ML estimates.

amorphous Si-Y-Ba-O (cation ratio Si:Y:Ba = 53:31:16)
functional: ML-DFT-r2SCAN
remark: a learned potential made the glass
static dielectric constant: 10.0

amorphous Si17.5La14.9B4.8O59.7N3.1
functional: ML-DFT-r2SCAN
remark: a learned potential made the glass
static dielectric constant: 12.2

amorphous (La0.58Bi0.42)2O3
functional: ML-DFT-r2SCAN
remark: a learned potential made the glass
static dielectric constant: 22.9

amorphous IGTO (Sn:In:Ga = 42:42:16)
functional: ML-DFT-r2SCAN
remark: a learned potential made the glass
static dielectric constant: 15.0

amorphous Al-B-Si-O (cation ratio Al:B:Si = 45:38:17)
functional: ML-DFT-r2SCAN
remark: a learned potential made the glass
static dielectric constant: 5.41

amorphous Si-Zn-Zr-O (cation ratio Si:Zn:Zr = 66:23:11)
functional: ML-DFT-r2SCAN
remark: a learned potential made the glass
static dielectric constant: 6.39

amorphous B-Si-Zr-O (cation ratio B:Si:Zr = 66:29:5)
functional: ML-DFT-r2SCAN
remark: a learned potential made the glass
static dielectric constant: 3.96

amorphous tin-germanium-tellurium (56 at.% Sn, 20 at.% Ge and 24 at.% Te)
functional: ML-DFT-r2SCAN
remark: a learned potential made the glass
static dielectric constant: 32.8

amorphous germanium-arsenic-tellurium-sulfur (62 at.% Ge, 12 at.% As, 15 at.% Te and 11 at.% S)
functional: ML-DFT-r2SCAN
remark: a learned potential made the glass
static dielectric constant: 24.7

amorphous Al24.6Sn9.2Y7.9O40.2N18.1
functional: ML-DFT-r2SCAN
remark: a learned potential made the glass
static dielectric constant: 13.6

amorphous Ga47In31Sn22 oxide
functional: ML-DFT-r2SCAN
remark: a learned potential made the glass
static dielectric constant: 13.9

amorphous Al23.4La11.5Ba6.9B4.1O32N22.2
functional: ML-DFT-r2SCAN
remark: a learned potential made the glass
static dielectric constant: 15.0

amorphous La51Hf42Ti7 oxide
functional: ML-DFT-r2SCAN
remark: a learned potential made the glass
static dielectric constant: 22.6

amorphous Ga53Al33Zn14 oxide
functional: ML-DFT-r2SCAN
remark: a learned potential made the glass
static dielectric constant: 10.5

amorphous Mo52Hf27Sr21 oxide
functional: ML-DFT-r2SCAN
remark: a learned potential made the glass
static dielectric constant: 13.0

amorphous Si27B9O57N7
functional: ML-DFT-r2SCAN
remark: a learned potential made the glass
static dielectric constant: 3.98